According to ML-DD-RSH-CAM, phosphorus on the magnesium site in As<sub>3</sub>Mg<sub>6</sub>P (space group P4<sub>2</sub>/nmc) (remark: further charges may be stable) has a (0/+1) charge transition level above the VBM of 1.40 eV. At the ML-r2SCAN with HSE06 band edges level, interstitial Fe in KFe3F10 (space group P-43n) (remark: further charges may be stable) shows a (0/+1) charge transition level above the VBM of 4.63 eV. According to ML-DD-RSH-CAM, a barium-for-cadmium substitution in Cd<sub>3</sub>Mg<sub>2</sub>S<sub>4</sub>Se (space group I-4m2) (remark: further charges may be stable) has a (0/+1) charge transition level above the VBM of 0.57 eV. At the ML-DD-RSH-CAM level, a titanium-for-aluminum substitution in aluminium nitride (AlN) (space group P6<sub>3</sub>mc) (remark: further charges may be stable) shows a (0/+1) charge transition level above the VBM of 4.13 eV. At the ML-HSE06 level, a germanium-for-boron substitution in B<sub>2</sub>CsO<sub>6</sub>Ta (space group Pmn2<sub>1</sub>) (remark: further charges may be stable) shows a (0/+1) charge transition level above the VBM of 3.00 eV. According to ML-DD-RSH-CAM, O vacancy in Rb2Mg4Ti3O11 (space group P-1) (remark: further charges may be stable) has a (0/+1) charge transition level above the VBM of 5.36 eV. At the ML-HSE06 level, Mn on Bi's site in Hf3Ni4Bi4 (space group I-42m) (remark: further charges may be stable) shows a (0/+1) charge transition level above the VBM of 0.01 eV. According to ML-r2SCAN with HSE06 band edges, tin on the cadmium site in Cd<sub>3</sub>Mg<sub>9</sub>S<sub>8</sub>Se<sub>8</sub>Sn<sub>2</sub> (space group P-42m) (remark: further charges may be stable) has a (0/+1) charge transition level above the VBM of 1.33 eV. According to ML-r2SCAN with HSE06 band edges, an antimony-for-germanium substitution in As<sub>2</sub>GeSr (space group I-42d) (remark: further charges may be stable) has a (0/+1) charge transition level above the VBM of 0.58 eV. At the ML-HSE06 level, the hydrogen interstitial in AgKO<sub>8</sub>S<sub>2</sub> (space group P-1) (remark: further charges may be stable) shows a (0/+1) charge transition level above the VBM of 1.29 eV. According to ML-r2SCAN with HSE06 band edges, Ga on Al's site in InAlS3 (space group P63/mmc) (remark: further charges may be stable) has a (0/+1) charge transition level above the VBM of 0.20 eV. According to ML-HSE06, La on Ba's site in BaLa2BeS5 (space group I4/mcm) (remark: further charges may be stable) has a (0/+1) charge transition level above the VBM of 2.31 eV.